Surrogate-model predictions

Task: estimate the surrogate r2SCAN+rVV10 result for iridium oxide (110) [P4₂/mnm] on top of LuIr₂(110) [Fd3̄m].
Answer: ideal work of separation 3.54 J m-2

Task: estimate the surrogate r2SCAN+rVV10 result for tantalum nitride (112̄0) [P6̄2m] on top of nickel disilicide (110) [Fm3̄m].
Answer: ideal work of separation 1.57 J m-2

Task: estimate the surrogate r2SCAN+rVV10 result for Ti₂GaN(0001) [P6₃/mmc] on top of BaCu₂S₂(101) [Pnma] (remark: this method failed a lab check: work of separation).
Answer: ideal work of separation 3.08 J m-2

Task: estimate the surrogate r2SCAN+rVV10 result for ditantalum nitride (101̄0) [P3̄1m] on top of AlInN₂(010) [Pmc2₁] [wurtzite (10-10)] (remark: this method failed a lab check: work of separation).
Answer: ideal work of separation 3.25 J m-2

Q: What does surrogate r2SCAN+rVV10 give for scandium trialuminide (100) [Pm3̄m] on top of chromium nitride (100) [Fm3̄m] (remark: this method failed a lab check: work of separation)?
A: The ideal work of separation is 2.48 J m-2.

Task: estimate the surrogate r2SCAN+rVV10 result for silver(111) [Fm3̄m] on top of Nb₄O₅(101) [P4₂/nmc].
Answer: ideal work of separation 1.42 J m-2

Q: What does surrogate r2SCAN+rVV10 give for C2/c BiVO4(010) on I-42d SiO2(110)?
A: The ideal work of separation is 2.22 J m-2.

Q: What does surrogate r2SCAN+rVV10 give for ruthenium dioxide (100) [P4₂/mnm] on top of cadmium telluride (100) [F4̄3m] (remark: this method failed a lab check: work of separation)?
A: The ideal work of separation is 0.76 J m-2.

Task: estimate the surrogate r2SCAN+rVV10 result for praseodymium hexaboride (111) [Pm3̄m] on top of hafnium diselenide (0001) [P3̄m1] (remark: this method failed a lab check: work of separation).
Answer: ideal work of separation 0.41 J m-2

Q: What does surrogate r2SCAN+rVV10 give for iridium oxide (100) [P4₂/mnm] on top of osmium diantimonide (010) [Pnnm] (remark: this method failed a lab check: work of separation)?
A: The ideal work of separation is 2.24 J m-2.

Q: What does surrogate r2SCAN+rVV10 give for tantalum(111) [Im3̄m] on top of NbIr₃(111) [Pm3̄m]?
A: The ideal work of separation is 4.87 J m-2.

Task: estimate the surrogate r2SCAN+rVV10 result for PrCd(100) [Pm3̄m] on top of SrAgP(101̄0) [P6₃/mmc] (remark: this method failed a lab check: work of separation).
Answer: ideal work of separation 1.54 J m-2